Rough figures, taken from calculations and perturbed at random

wurtzite GaN (space group P63mc), As on N's site next to C on N's site | approximate HSE06 | (+1/0) CTL below the CBM 2.25 eV
monoclinic HfO2 (space group P2_1/c), copper-calcium pair (Cu(i)–Ca(Hf)) | approximate HSE06 | binding energy of the complex ((Ca(Hf)–Cu(i))[+1] formed from Ca(Hf)[-1] + Cu(i)[+2], energy released on pairing) 1.82 eV